Q: What does ML-r²SCAN with hybrid band edges give for the P₀.₈Ta₀.₂O₂.₅/InGaAs₂ insulator-semiconductor interface (remark: a learned potential made the glass; this method failed a lab check)?
A: The CBO (barrier for electrons) is 3.61 eV.

Q: What does ML-r²SCAN with hybrid band edges give for the Ge₀.₉Ca₀.₁O₁.₉/gallium nitride insulator-semiconductor interface (remark: a learned potential made the glass; this method failed a lab check)?
A: The CBO (barrier for electrons) is 0.97 eV.

Q: What does ML-r²SCAN with hybrid band edges give for the B₀.₆Ta₀.₄O₁.₉/indium arsenide insulator-semiconductor interface (remark: a learned potential made the glass; this method failed a lab check)?
A: The CBO (barrier for electrons) is 3.07 eV.

Q: What does ML-r²SCAN with hybrid band edges give for the Ge₀.₅Ti₀.₅O₁.₄₅N₀.₃₆/gallium nitride insulator-semiconductor interface (remark: a learned potential made the glass; this method failed a lab check)?
A: The CBO (barrier for electrons) is 0.90 eV.

Task: estimate the ML-r²SCAN with hybrid band edges result for the Ho₀.₇Hf₀.₃O₁.₆₅/gallium nitride insulator-semiconductor interface (remark: a learned potential made the glass; this method failed a lab check; 4f levels left out).
Answer: CBO (barrier for electrons) 1.54 eV

Q: What does ML-r²SCAN with hybrid band edges give for the erbium hafnate/AlGaAs₂ insulator-semiconductor interface (remark: a learned potential made the glass; this method failed a lab check; 4f levels left out)?
A: The CBO (barrier for electrons) is 1.34 eV.

Task: estimate the ML-r²SCAN with hybrid band edges result for the Nb₀.₈Mg₀.₂O₁.₆N₀.₄/gallium nitride insulator-semiconductor interface (remark: a learned potential made the glass; this method failed a lab check).
Answer: CBO (barrier for electrons) 0.47 eV

Q: What does ML-r²SCAN with hybrid band edges give for the AlO₁.₂₉N₀.₁₄/silicon insulator-semiconductor interface (remark: a learned potential made the glass; this method failed a lab check)?
A: The CBO (barrier for electrons) is 1.41 eV.

Task: estimate the ML-r²SCAN with hybrid band edges result for the Al₀.₅B₀.₅O₀.₉₁N₀.₃₉/single-layer tungsten disulfide insulator-semiconductor interface (remark: a learned potential made the glass; this method failed a lab check).
Answer: CBO (barrier for electrons) 2.17 eV

Q: What does ML-r²SCAN with hybrid band edges give for amorphous La0.9Ba0.1O1.45 on 4H-SiC (remark: a learned potential made the glass; this method failed a lab check)?
A: The CBO (barrier for electrons) is -0.05 eV.

Task: estimate the ML-r²SCAN with hybrid band edges result for the HfSe₁.₇₁N₀.₁₉/indium arsenide insulator-semiconductor interface (remark: a learned potential made the glass; this method failed a lab check).
Answer: CBO (barrier for electrons) 2.28 eV

Q: What does ML-r²SCAN with hybrid band edges give for the As₂Si₂O₇/InGaAs₂ insulator-semiconductor interface (remark: a learned potential made the glass; this method failed a lab check)?
A: The CBO (barrier for electrons) is 3.62 eV.

Q: What does ML-r²SCAN with hybrid band edges give for the Ho₀.₈Ta₀.₂O₁.₇/silicon insulator-semiconductor interface (remark: a learned potential made the glass; this method failed a lab check; 4f levels left out)?
A: The CBO (barrier for electrons) is 1.56 eV.

Task: estimate the ML-r²SCAN with hybrid band edges result for the Sr₀.₆Al₀.₄O₁.₂/InGaAs₂ insulator-semiconductor interface (remark: a learned potential made the glass; this method failed a lab check).
Answer: CBO (barrier for electrons) 2.57 eV

Task: estimate the ML-r²SCAN with hybrid band edges result for the Ge₀.₆Lu₀.₄O₁.₈/4H-SiC insulator-semiconductor interface (remark: a learned potential made the glass; this method failed a lab check).
Answer: CBO (barrier for electrons) 0.07 eV

Q: What does ML-r²SCAN with hybrid band edges give for the Ca₀.₆Al₀.₄O₁.₂/silicon insulator-semiconductor interface (remark: a learned potential made the glass; this method failed a lab check)?
A: The CBO (barrier for electrons) is 1.60 eV.

Task: estimate the ML-r²SCAN with hybrid band edges result for the Eu₀.₉B₀.₁O₁.₀₉N₀.₂₇/gallium arsenide insulator-semiconductor interface (remark: a learned potential made the glass; this method failed a lab check).
Answer: CBO (barrier for electrons) 1.27 eV

Q: What does ML-r²SCAN with hybrid band edges give for the Zn₀.₆Zr₀.₄O₁.₀₂N₀.₂₅/gallium nitride insulator-semiconductor interface (remark: a learned potential made the glass; this method failed a lab check)?
A: The CBO (barrier for electrons) is 0.48 eV.

Q: What does ML-r²SCAN with hybrid band edges give for the Ta₀.₉Sr₀.₁O₂.₃₅/4H-SiC insulator-semiconductor interface (remark: a learned potential made the glass; this method failed a lab check)?
A: The CBO (barrier for electrons) is 0.34 eV.

Q: What does ML-r²SCAN with hybrid band edges give for the Si₂Lu₂O₇/gallium nitride insulator-semiconductor interface (remark: a learned potential made the glass; this method failed a lab check)?
A: The CBO (barrier for electrons) is 2.79 eV.

Q: What does ML-r²SCAN with hybrid band edges give for the B₀.₈Hf₀.₂O₁.₆/single-layer tungsten diselenide insulator-semiconductor interface (remark: a learned potential made the glass; this method failed a lab check)?
A: The CBO (barrier for electrons) is 2.30 eV.

Task: estimate the ML-r²SCAN with hybrid band edges result for the Al₀.₇P₀.₃O₁.₈/germanium insulator-semiconductor interface (remark: a learned potential made the glass; this method failed a lab check).
Answer: CBO (barrier for electrons) 3.82 eV

Task: estimate the ML-r²SCAN with hybrid band edges result for amorphous Ge0.8Si0.2O2 on GaN (remark: a learned potential made the glass; this method failed a lab check).
Answer: CBO (barrier for electrons) 1.37 eV

Task: estimate the ML-r²SCAN with hybrid band edges result for the Sm₀.₇Ta₀.₃O₁.₅₄N₀.₁₇/InGaAs₂ insulator-semiconductor interface (remark: a learned potential made the glass; this method failed a lab check; 4f levels left out).
Answer: CBO (barrier for electrons) 2.52 eV